Ca2HfO4 (I4_1/acd, #142) / ML-r2SCAN / effective hole mass parallel to the ab plane: 3.2 mₑ
Cs7Cd3Cl13 (I4/mcm, #140) / ML-r2SCAN+rVV10 / effective hole mass parallel to the ab plane: 5.6 mₑ